Within ML-HSE06 + spin-orbit coupling, an InAlP (In content 12.5%)/Al0.0625Ga0.9375P0.9375Sb0.0625 heterostructure, strained to Al0.1875Ga0.8125P (001) (remark: this method failed a lab check) is found to have a CBO (second layer − the first layer) of 0.47 eV.
Within ML-HSE06 + spin-orbit coupling, Zn0.6875Cd0.3125S/Al0.1875Ga0.8125As0.3125P0.6875 on AlAs0.25P0.75(001) (remark: this method failed a lab check) is found to have a CBO (second layer − the first layer) of 0.39 eV.
Within ML-HSE06 + spin-orbit coupling, an InGaSb (In content 6.25%)/AlAsSb (Sb content 81.25%) heterostructure, strained to InAs (001) (remark: this method failed a lab check) is found to have a CBO (second layer − the first layer) of 0.37 eV.
Within ML-HSE06 + spin-orbit coupling, an AlGaAs (Al content 50%)/In0.5Al0.3125Ga0.1875P heterostructure, strained to GaSb (001) (remark: this method failed a lab check) is found to have a CBO (second layer − the first layer) of 0.07 eV.
CdSe0.0625Te0.9375/Hg0.375Cd0.625S0.3125Te0.6875 on CdTe(001) was studied in ML-HSE06 + spin-orbit coupling (remark: this method failed a lab check), where its CBO (second layer − the first layer) equals -0.63 eV.
an InAlP (In content 87.5%)/In0.5Ga0.5As0.25P0.3125Sb0.4375 heterostructure, strained to InP (001) was studied in ML-HSE06 + spin-orbit coupling (remark: this method failed a lab check), where its CBO (second layer − the first layer) equals -0.09 eV.
Within ML-HSE06 + spin-orbit coupling, In0.5625Ga0.4375Sb/In0.125Al0.875As0.125Sb0.875 on AlSb(001) (remark: this method failed a lab check) is found to have a CBO (second layer − the first layer) of 0.66 eV.
a GaAsSb (Sb content 31.25%)/GaP heterostructure, strained to GaAs (001) was studied in ML-HSE06 + spin-orbit coupling (remark: this method failed a lab check), where its CBO (second layer − the first layer) equals -0.05 eV.